Estimates, from a fitted model

# ML-estimated bandgap [eV]; ML-estimated volume per atom [Å³ per atom]
NaNdP2O6 is 6.02 13.4
Sm4Ti(TeO)4 is 0.19 22
CuCrSeO is 1.25 13.9
HgTe0.9S0.1Br is 1.95 32
SnCuS2 is 1.22 21
Cs2Sn2Hg3S8 is 2.60 29
Hg0.9Sr0.1Br is 2.46 31
Cs2Hf1.2ZnGe1.8Se8 is 1.94 30
CoSn3(SeBr2)2 is 1.75 28
P21/c CeSbS2Cl2 is 2.10 26
Tl0.8Al0.91Ge0.09S2 is 2.85 25
orthorhombic BeBr1.92Cl0.08 (Ibam, orthorhombic) is 6.54 27
Br0.08Na0.92InSe2 is 2.62 25
Eu2Ge6Se11 is 1.75 26
Cs3Ta2CuSe12 is 1.34 31
EuCdSnS4 is 2.22 25